Approximate values: calculated results with some random noise added.

Applied to a La-on-Hf substitution paired with a Mg-on-Hf substitution (LaHf–MgHf) in monoclinic HfO2 (remark: the host may rearrange around La_Hf–Mg_Hf(+2); the host may rearrange around La_Hf(+1); the host may rearrange around Mg_Hf(+1)), approximate PBE0 gives the binding energy of the complex (> 0 is attractive) for La_Hf⁺¹ + Mg_Hf⁺¹ ⇌ (La_Hf–Mg_Hf)⁺² as about 0.5 eV.
The table lists the approximate HSE06 donor ionization energy (+1/0) for a Si-on-Hf substitution paired with a Ti-on-Hf substitution (SiHf–TiHf) in monoclinic HfO2 as about 4.43 eV.
The approximate HSE06 + SOC data give the change in n-type Schottky barrier height for the boron interstitial at site 1 (1 Co and 3 Si neighbours) in an amorphous Co0.50Si0.50 contact layer on silicon (sample 1) as about 0.0 eV.
The approximate HSE06 number for the energy difference, interstitial in the Si interior minus principal interface site of the Si0.75Ge0.25/Si(001) interface containing Cl interstitials (incorporated dose: 1.69x10^14 at/cm2) (remark: the alloy is an ordered stand-in) is 0.09 eV.
For the valence band offset of the first layer with respect to the second layer of the interface of Al0.4375Ga0.5625As0.375P0.625 with Zn0.9375Mg0.0625S0.125Se0.875 grown on Al0.75Ga0.25As(110), approximate HSE06 + SOC yields 0.69 eV.
For the valence band offset of GaAs with respect to Ge of the heterojunction formed by GaAs on (001)-oriented Ge, approximate r2SCAN yields -0.76 eV.
In this work, the valence band offset of the film with respect to the substrate for F-43m AlSb(110) on Pbcm PbO(100) at the approximate r²SCAN+rVV10 with HSE06 band edges level is about 0.6 eV.
If approximate r²SCAN+rVV10 is used for GaS monolayer/Mo(111) (remark: the sheet didn't stay whole), the resulting unrelaxed W_sep is about 2.4 J/m².
Checked the approximate r²SCAN+rVV10 with HSE06 band edges valence band offset of the bottom layer with respect to the top layer for the Mo0.25W0.75Te2/HfS2 vdW heterojunction (remark: unreliable, as it has next to no gap; this method failed a lab check: barrier for holes) and got about -2.09 eV.
What does approximate HSE06 give for the binding energy of the complex (> 0 is attractive) for neutral defects of a Mg-on-Ga substitution paired with a vacant O site (MgGa–VO) in beta-Ga2O3? about 2.1 eV.
In the approximate r²SCAN+rVV10 with HSE06 band edges description of MoS2(0001) (R3m) on top of SrIn2O4(100) (Pnma), the conduction band offset of the film with respect to the substrate is -1.0 eV.
For a C-on-Si substitution paired with a vacant Si site (CSi–VSi) in α-quartz SiO2 (remark: the host may rearrange around C_Si–v_Si(-1); C_Si–v_Si(-2) has rearranged away from the named sites; the host may rearrange around C_Si–v_Si(-2); C_Si–v_Si(-2) may not be converged; C_Si–v_Si can rearrange into a lower defect), the (-1/-2) CTL above the VBM expected from approximate r2SCAN is 2.99 eV.
